At the ML-r²SCAN+rVV10 level, amorphous Y oxynitride with 77% N (remark: a learned potential made the glass) shows a formation energy of -2.1 eV/atom.
At the ML-r²SCAN+rVV10 level, amorphous Te-In-Ag (10 at.% In and 7 at.% Ag, balance Te) (remark: a learned potential made the glass) shows a formation energy of 0.0 eV/atom.
According to ML-r²SCAN+rVV10, amorphous Ga-Te-Se (33 at.% Te and 25 at.% Se, balance Ga) (remark: a learned potential made the glass) has a formation energy of -0.4 eV/atom.
At the ML-r²SCAN+rVV10 level, amorphous Se-Te-Ge-P (21 at.% Te, 8 at.% Ge and 4 at.% P, balance Se) (remark: a learned potential made the glass) shows a formation energy of 0.0 eV/atom.
At the ML-r²SCAN+rVV10 level, melt-quenched amorphous Si0.41Y0.39Al0.2O1.71 (remark: a learned potential made the glass) shows a formation energy of -3.4 eV/atom.
At the ML-r²SCAN level, amorphous B-Co-Ta-W (41 at.% Co, 5 at.% Ta and 4 at.% W, balance B) (remark: a learned potential made the glass) shows a formation energy of -0.1 eV/atom.
According to ML-r²SCAN+rVV10, amorphous Zr-Mg-O (cation ratio Zr:Mg = 93:7) (remark: a learned potential made the glass) has a formation energy of -3.6 eV/atom.
At the ML-r²SCAN+rVV10 level, amorphous Y₃₀.₈W₇.₇O₄₆.₂N₁₅.₄ (remark: a learned potential made the glass) shows a formation energy of -3.0 eV/atom.
At the ML-r²SCAN+rVV10 level, amorphous zinc silicon gallium oxide (Zn₀.₅₆Si₀.₂₅Ga₀.₁₉O₁.₃₄₅) (remark: a learned potential made the glass) shows a formation energy of -2.1 eV/atom.
According to ML-r²SCAN+rVV10, amorphous Si59Al27B14 oxynitride with 50% N (remark: a learned potential made the glass) has a formation energy of -2.0 eV/atom.
At the ML-r²SCAN+rVV10 level, amorphous Ge-Se-Te-Sb (31 at.% Se, 18 at.% Te and 10 at.% Sb, balance Ge) (remark: a learned potential made the glass) shows a formation energy of 0.0 eV/atom.
At the ML-r²SCAN+rVV10 level, amorphous hafnium zirconium strontium oxide (Hf₀.₆₄Zr₀.₂Sr₀.₁₆O₁.₈₄) (remark: a learned potential made the glass) shows a formation energy of -3.7 eV/atom.
At the ML-r²SCAN+rVV10 level, amorphous aluminum niobium oxide (Al₀.₆₂Nb₀.₃₈O₁.₈₈) (remark: a learned potential made the glass) shows a formation energy of -3.0 eV/atom.
At the ML-r²SCAN+rVV10 level, amorphous Se-Si-Ge (43 at.% Si and 11 at.% Ge, balance Se) (remark: a learned potential made the glass) shows a formation energy of -0.2 eV/atom.
At the ML-r²SCAN+rVV10 level, amorphous Se-Te-Zr (27 at.% Te and 14 at.% Zr, balance Se) (remark: a learned potential made the glass) shows a formation energy of -0.3 eV/atom.
At the ML-r²SCAN level, amorphous Co-Fe (21 at.% Fe, balance Co) (remark: a learned potential made the glass) shows a formation energy of 0.1 eV/atom.
At the ML-r²SCAN+rVV10 level, amorphous Se-Hf-Te-Sb (22 at.% Hf, 16 at.% Te and 15 at.% Sb, balance Se) (remark: a learned potential made the glass) shows a formation energy of -0.8 eV/atom.
At the ML-r²SCAN+rVV10 level, amorphous lanthanum silicon tin zirconium oxide (La₀.₇Si₀.₁₆Sn₀.₁Zr₀.₀₄O₁.₆₅) (remark: a learned potential made the glass) shows a formation energy of -3.4 eV/atom.
According to ML-r²SCAN+rVV10, amorphous Hf57Si24Ta19 oxide (remark: a learned potential made the glass) has a formation energy of -3.4 eV/atom.
At the ML-r²SCAN+rVV10 level, amorphous Sb44Hf30Se26 (remark: a learned potential made the glass) shows a formation energy of -0.5 eV/atom.
According to ML-r²SCAN, amorphous Zr-Co-Cu-Nb (26 at.% Co, 18 at.% Cu and 9 at.% Nb, balance Zr) (remark: a learned potential made the glass) has a formation energy of 0.0 eV/atom.
At the ML-r²SCAN level, amorphous Ta-Ca-Hf (20 at.% Ca and 15 at.% Hf, balance Ta) (remark: a learned potential made the glass) shows a formation energy of 0.3 eV/atom.
According to ML-r²SCAN+rVV10, amorphous Se-S-Sb-Ge (30 at.% S, 29 at.% Sb and 3 at.% Ge, balance Se) (remark: a learned potential made the glass) has a formation energy of -0.1 eV/atom.
According to ML-r²SCAN+rVV10, amorphous SiB₀.₅₉₃N₂.₁₁₁ (2.253 g/cc) (remark: a learned potential made the glass) has a formation energy of -1.1 eV/atom.